# Neural-network predictions for possibly hypothetical materials

When C₆H₆NO₈PrS [P1̄] is calculated with ML-HSE06 (remark: 4f levels left out), the predicted Eg is 4.24 eV.

When ditantalum pentoxide (Ta₂O₅) [Pnma] is calculated with an ML model of an optimally tuned hybrid, the predicted Eg is 5.11 eV.

When LiCaAlP2 [P21/c] is calculated with ML-HSEsol, the predicted Eg is 1.82 eV.

When Cu₂Nb₅Cs₃Te₁₀ [P1] is calculated with ML-HSE06, the predicted Eg is 0.76 eV.

We ran ML-HSE06 on KCuUS4 [P-1] and found that its predicted Eg is 1.34 eV.

When W₂CrTlO₈ [Pnma] is calculated with ML-HSE06, the predicted Eg is 3.59 eV.

When CdTb₂S₄ [Pnma] is calculated with ML-HSE06 (remark: 4f levels left out), the predicted Eg is 3.22 eV.

When ordered K₀.₅Li₀.₅GaH₄ [P3̄1c] is calculated with ML-HSE06, the predicted Eg is 6.08 eV.

We ran ML-HSE06 on C₁₆H₁₈ClNO [P1̄] and found that its predicted Eg is 4.12 eV.

We ran ML-HSE06 on C₉H₁₅NO₇S [P1] and found that its predicted Eg is 5.81 eV.

We ran ML-HSE06 on Sn₃Ti₈O₄ [P3̄1m] and found that its predicted Eg is 0.00 eV.

We ran ML-HSE06 on LiErP₂Se₆ [P3̄1c] (remark: 4f levels left out) and found that its predicted Eg is 2.92 eV.

We ran ML-HSE06 on PdCu₃O₆ [P2/m] and found that its predicted Eg is 0.23 eV.

When Ta₂CrO₆ [C2/m] is calculated with ML-HSE06, the predicted Eg is 2.50 eV.

We ran ML-HSE06+D3 on Mo₂O₉S [P2₁/c] and found that its predicted Eg is 3.60 eV.

When LaGaSeS₂ [P1̄] is calculated with ML-HSE06, the predicted Eg is 2.57 eV.

We ran ML-HSE06 on CrGeOSe [Amm2] and found that its predicted Eg is 0.00 eV.

When MgHf2Pt3 [P-31m] is calculated with ML-HSE06, the predicted Eg is 0.00 eV.

We ran ML-HSE06 on calcium aluminum silicon nitride (CaAlSiN₃) [Cc] and found that its predicted Eg is 4.97 eV.

We ran ML-HSE06 on Sc₃Zr₉N₁₆ [P2] and found that its predicted Eg is 0.16 eV.

We ran ML-HSE06 on BeCo₂ScB₂ [P6/mmm] and found that its predicted Eg is 0.00 eV.

We ran ML-HSE06 on NbZnO₄H₂ [P2₁/c] and found that its predicted Eg is 3.36 eV.

We ran ML-HSE06 on Cu₂V₄MnTa₂Te₁₂ [P4/mmm] and found that its predicted Eg is 0.00 eV.

When ordered Ba₂Zn₀.₇₅Cd₀.₂₅N₂ [P1̄] is calculated with ML-HSE06, the predicted Eg is 1.27 eV.

We ran ML-HSE06 with spin-orbit coupling on Cu2ZrTeSeS [P1] and found that its predicted Eg is 0.87 eV.

We ran ML-HSE06 on ScNMoO₆ [P4₂nm] and found that its predicted Eg is 2.97 eV.

When Bi₄P₆Se₁₈ [P1̄] is calculated with ML-GW (G0W0 from r2SCAN), the predicted Eg is 2.25 eV.

When Cs4RbInPb8 [R-3m] is calculated with ML-HSE06, the predicted Eg is 0.71 eV.

When Ga₅KTe₄As₄ [P2₁] is calculated with ML-G0W0 with spin-orbit coupling, the predicted Eg is 1.62 eV.

We ran ML-HSE06 on In₄S₃Cl₃ [P3̄1m] and found that its predicted Eg is 2.51 eV.

We ran ML-HSE06 on ordered Ti₃PbSe₃.₆S₂.₄ [C2] and found that its predicted Eg is 0.46 eV.

When Al₃Fe₉S₁₆ [P4mm] is calculated with ML-HSE06, the predicted Eg is 1.29 eV.